R-3 CaSnO3(0001) deposited on Fm-3m PbSe(100), fit 3 by ML-r2SCAN+rVV10 with HSE06 band edges → band offset VBM(film) − VBM(substrate) -3.0 eV
Pd4YSi2 (Cmmm, No. 65) by ML-r²SCAN → enthalpy of formation -0.8 eV/atom
WSc2O6 (P4_2/mnm, No. 136), zirconium at the scandium position (Zr(Sc)) by ML-HSE (remark: further charges may be stable) → ε(0/+) − E_v 3.2 eV
AlIn2 (I4/mcm) by ML-r²SCAN → Drude plasma frequency 9.1 eV
AuSb (Pnma, No. 62), (210)-oriented surface by ML-LDA → surface energy γ 0.6 J/m^2
amorphous As90Sn5Si5 oxide by ML-r2SCAN+rVV10 (remark: a learned potential made the glass) → material density 4.1 g/cm3
Ti(0001) on top of V-ended V2AlC(0001) by ML-r2SCAN+rVV10 (remark: this method failed a lab check) → ideal work of separation 4.9 J/m^2
InSc3 (Pm-3m, No. 221), (211)-oriented surface by ML-r²SCAN → surface energy γ 1.4 J/m^2